compound, symmetry, system, functional, remark, result
CuGaAlY, P3̄m1, -, ML-r2SCAN, -, estimated band gap 0.00 eV
Al2Fe12Cu3Ni5, P4/mmm, -, ML-r2SCAN, -, plasma frequency 5.17 eV
BaYAlO4, R3, -, ML-r2SCAN+U, -, mean electron mass 0.51 m_e
Sn₄CaSe₅, Immm, -, ML-r2SCAN and r2SCAN+rVV10, -, electronic permittivity 22.9
Zr6ZnGa, Pm-3, (221) surface, ML-r2SCAN, -, work function 3.53 eV
Pt₃Os₂AgRe, Cm, (001)-oriented surface, ML-r2SCAN+rVV10, -, work function 4.63 eV
MgSnN2, I-42d, interstitial H, ML-r2SCAN with HSE06 band edges, further charges may be stable, transition level above valence band (+1/0) 2.14 eV
IrY₃Ca, Pnnm, -, ML-r2SCAN, -, shear modulus 19.9 GPa
Cu₃BaS₃, Imma, -, ML-r2SCAN+rVV10, -, plasma frequency 2.20 eV
USr₂Na₃S₆, C2/m, -, ML-r2SCAN, -, electronic permittivity by r2SCAN 4.48
GaInBaTe₃O, P4/nbm, -, ML-HSE06, -, estimated band gap 1.57 eV
Hf₂SrO₅, C2/c, -, ML-HSE06, -, estimated band gap 5.73 eV